Q: What does ML-r²SCAN give for the (10-11) surface plane of TmAgPb [P-62m, hexagonal]?
A: The E_surf is 1.01 J/m².

Task: estimate the ML-r²SCAN result for the (0001) surface plane of Ba₂GeIr₃O₁₂ [R-3m, rhombohedral].
Answer: workfunction 4.39 eV

Q: What does ML-HSE06+SOC give for the Si₀.₃₇₅Ge₀.₅₉₃₇₅Sn₀.₀₃₁₂₅/Si heterojunction on a (001) GaAs substrate (remark: this method failed a lab check)?
A: The conduction band discontinuity ΔEc (positive if higher in Si) is -0.59 eV.

Task: estimate the ML-r²SCAN result for a neutral vacant nitrogen site in Mo₆Mg₂N [Fm-3m, cubic] (N-rich).
Answer: defect formation enthalpy ΔHf 2.77 eV

Q: What does ML-r2SCAN+rVV10 give for a-Zr–Si–Sr–O (18 at.% Zr, 11.3 at.% Si, 6 at.% Sr and 64.7 at.% O) (remark: a learned potential made the glass)?
A: The formation energy is -3.41 eV/atom.

Task: estimate the ML-r²SCAN result for P28Se3O [P21212].
Answer: conduction-band effective mass 1.11 m0

Task: estimate the ML-r2SCAN+rVV10 result for Pb(001) on B2O3(01−11) (trigonal boria structure) (remark: this method failed a lab check).
Answer: interface separation energy 0.20 J/m²

Task: estimate the ML-r²SCAN result for Ba₂AlVBiAsO₉ [C2/m, monoclinic].
Answer: static relative permittivity 15.0

Task: estimate the ML-HSE result for Li2TbY2Cu4Ge6 [P21] (remark: 4f levels left out).
Answer: estimated electronic band gap 0.00 eV

Task: estimate the ML-r²SCAN result for Tb2Rh4ZnSb3 [P-4m2].
Answer: bulk elastic modulus 134 GPa

Task: estimate the ML-r²SCAN result for a-Bi–P–O (23.2 at.% Bi, 12 at.% P and 64.8 at.% O) (remark: a learned potential made the glass).
Answer: low-frequency dielectric constant 20.2

Q: What does ML-r2SCAN+rVV10 give for the (011) surface of N6S2F12 [P21/c]?
A: The ionization energy is 8.38 eV.

Q: What does ML-r2SCAN with HSE06's shift give for amorphous Ni60Sc40 oxide (remark: a learned potential made the glass; this method failed a lab check)?
A: The estimated Eg (Tauc) is 4.44 eV.

Task: estimate the ML-r²SCAN result for a neutral Sr vacancy in Sr2Cu5F14 [C2/c] (Sr-rich).
Answer: defect formation enthalpy ΔHf 11.27 eV

Task: estimate the ML-r²SCAN result for amorphous Sb95Mg5 oxynitride with 6% N (remark: a learned potential made the glass).
Answer: estimated energy gap including band tails 2.17 eV

Task: estimate the ML-r²SCAN result for the (001) surface plane of Pt₂NiGa [P4/mmm, tetragonal].
Answer: workfunction 4.44 eV

Task: estimate the ML-r²SCAN result for In₂TeO₆ [Pnnm, orthorhombic] (at 300 K).
Answer: kL (no isotope scattering) 12.2 W/m-K

Task: estimate the ML-r2SCAN with hybrid band edges result for a Ti₀.₅La₀.₅O₁.₀₇N₀.₄₆ gate dielectric on Ge (remark: a learned potential made the glass; this method failed a lab check).
Answer: electron injection barrier 1.73 eV

Q: What does ML-r2SCAN+rVV10 give for the (211) surface plane of GeOF₂ [P-1, triclinic]?
A: The E_surf is 0.42 J/m².

Task: estimate the ML-r²SCAN result for a neutral vacant magnesium site in LaMg₂Ge₂ [I4/mmm, tetragonal] (Mg-rich).
Answer: defect formation enthalpy ΔHf 0.65 eV

Task: estimate the ML-HSE result for KVP₄O₁₂ [P2₁, monoclinic].
Answer: estimated electronic band gap 3.48 eV

Task: estimate the ML-r²SCAN result for a neutral As vacancy in BaPt2As2 [I4/mmm] (As-rich).
Answer: defect formation enthalpy ΔHf 1.11 eV

Q: What does ML-r²SCAN give for TcIn/HfO₂ (remark: a learned potential made the glass; this method failed a lab check)?
A: The effective gate work function φm,eff is 4.03 eV.

Task: estimate the ML-r2SCAN+rVV10 result for Rb₃CeY₃O₈ [R-3m, rhombohedral].
Answer: hole effective mass mp* 2.49 m0

Task: estimate the ML-r2SCAN with HSE06 band edges result for VB on Si(001) (remark: this method failed a lab check).
Answer: electron injection barrier 0.51 eV

Q: What does an ML model of the study of adsorption in HSE06 (starting from r2SCAN's structures) give for the (001) surface of N4Sc6Mo6Ag2C9 [C2/m]?
A: The O adsorption energy (HSE06) is 1.68 eV.

Q: What does ML-r2SCAN+rVV10 give for a-SbTeS (atomic ratio Sb:Te:S = 30:19:51) (remark: a learned potential made the glass)?
A: The mass density is 4.43 g/cm3.

Task: estimate the ML-r2SCAN+rVV10 result for the Re(0001)–monolayer TiS₃ interface.
Answer: work of adhesion W_adh for rigid separation 3.77 J/m²

Q: What does ML-r²SCAN give for Mn₅Co₂S₁₂O₉ [P-3m1, trigonal]?
A: The estimated electronic band gap is 0.00 eV.

Task: estimate the ML-HSE result for a neutral O vacancy in La3GaCl2O5 [Pnma] (O-rich).
Answer: defect formation enthalpy ΔHf 4.61 eV

Q: What does ML-r²SCAN give for MgCdZn₂As₄ [P2₁, monoclinic]?
A: The estimated electronic band gap is 0.64 eV.

Q: What does ML-r2SCAN on a learned potential's paths give for diffusion of interstitial chromium in YSc₂Cr₃O₉ [I-4, tetragonal] (ion charge: 3, path: the easiest)?
A: The migration energy barrier is 1.50 eV.